Estimates from a network trained on simulations for materials that may not exist:

crystal; space group; theory; effective mass of electrons [m_e]
ZnMnTi2O6; R-3; ML-r2SCAN+U; 5